Be2B6O11(1-10) surface in P1 was studied in ML-r²SCAN+U+rVV10, where its ionization energy equals 7.62 eV.
amorphous Sb3Si6Te81Se10 was studied in ML-r²SCAN+D3 (remark: a learned potential made the glass), where its E_form equals 0.07 eV atom⁻¹.
Rb2Cd2Si2O7 in P-31m was studied in ML-r²SCAN (remark: without LO-TO splitting), where its maximum zone-center phonon frequency (no LO-TO splitting) equals 988 cm⁻¹.
Within an ML model of the study of adsorption in HSE06+D4 (starting from r²SCAN's structures), ordered CrAs0.5P0.5(011) surface in Pmn21 is found to have a HSE06+D4 adsorption energy of hydrogen of -0.48 eV.